These calculated values have been blurred a little, so none is exact

approximate HSE06 run on polar orthorhombic HfO2, Al on Hf's site next to Ta on Hf's site finished: binding energy (positive if they attract) (Al_Hf(-1) + Ta_Hf(0) → Al_Hf–Ta_Hf(-1)) = 0.15 eV